Q: What does ML-DFT-r2SCAN give for N8 P2 Pa1 Y3 [P3m1]?
A: The predicted least direct gap with spin-orbit coupling is 2.0 eV.

Q: What does ML-DFT-r2SCAN give for KBi2FeO2Se2 [C2/m]?
A: The predicted least direct gap with spin-orbit coupling is 0.6 eV.